Machine-learning estimates, not calculations

{"compound": "Fm-3m InTe (100)/P4/nmm BiOF (001) stack", "method": "ML-estimated r2SCAN+rVV10", "remark": "this method failed a lab check: work of separation", "work of separation [J/m²]": 0.4}